Formula & Space group & Theory & Electron-phonon resistivity at 300 K [μΩ cm] \\
\hline
SrPdTi3 & I4mm, #107 & ML-DFT (r2SCAN) & 57 \\